Output of a DFT surrogate for possibly hypothetical materials (not simulated directly).

Calculations on magnesium aluminum titanium nitride (MgAl₂TiN₄) [R3̄m] with ML-HSE06 yield an estimated SOC-corrected band gap of 1.8 eV.

With ML-r2SCAN, we obtain for intermetallic Ta₂Co₃Zr₃ [Pmmm] an estimated SOC-corrected band gap of 0.0 eV.

Calculations on P₃RhSn₃ [P6₃/mmc] with ML-r2SCAN yield an estimated SOC-corrected band gap of 0.0 eV.

Calculations on TlSiF₄ [P4/mmm] with ML-r²SCAN+U yield an estimated SOC-corrected band gap of 4.2 eV.

With ML-r²SCAN+rVV10, we obtain for ZnGe₃Te₄ [Cmmm] an estimated SOC-corrected band gap of 0.0 eV.

Calculations on ZrP2Te [P63/mmc] with ML-r²SCAN+rVV10 yield an estimated SOC-corrected band gap of 0.0 eV.

Calculations on Ba₂Sb₂O₇ [Imma] with ML-GW (G₀W₀@r²SCAN) yield an estimated SOC-corrected band gap of 3.6 eV.

Calculations on lithium magnesium tin sulfide (Li₂MgSnS₄) [I4̄2m] with ML-HSE06 yield an estimated SOC-corrected band gap of 3.5 eV.

With ML-HSE06, we obtain for Na₂Ca₃B₅O₈(SO₄)₂(OH)₂Cl [C2/c] an estimated SOC-corrected band gap of 7.4 eV.

Calculations on lanthanum scandium antimonide (La₄ScSb₅) [I4/mmm] with ML-r²SCAN+rVV10 yield an estimated SOC-corrected band gap of 0.0 eV.

Calculations on HfH4WN2O4 [P2/c] with ML-HSE06 yield an estimated SOC-corrected band gap of 4.6 eV.

Calculations on BaAuSnS3 [P2/c] with ML-HSE06 yield an estimated SOC-corrected band gap of 0.3 eV.

Calculations on Gd2MoO6 [P2/c] with ML-r2SCAN yield an estimated SOC-corrected band gap of 2.7 eV.

Calculations on ZrPtCuSn [F-43m] with ML-HSE06 yield an estimated SOC-corrected band gap of 0.0 eV.

Calculations on Zn7In2Ag2Te9Se2 [R-3m] with ML-r²SCANh yield an estimated SOC-corrected band gap of 1.0 eV.

Calculations on Mg5Pt6Be [Immm] with ML-r2SCAN yield an estimated SOC-corrected band gap of 0.0 eV.